ML-r2SCAN predicts that ReRu on amorphous SiO2 (remark: a learned potential made the glass) has a work per unit area to separate the interface without relaxation of 0.95 J/m^2.